Machine-learning estimates, not calculations

crystal & theory & remark & work of separation (WoS) [J/m^2] \\
\hline
cubic Li(100)/cubic Lu$_2$Sn$_2$O$_7$(110) interface & ML-r2SCAN+rVV10 & this method failed a lab check: work of separation & 2.29 \\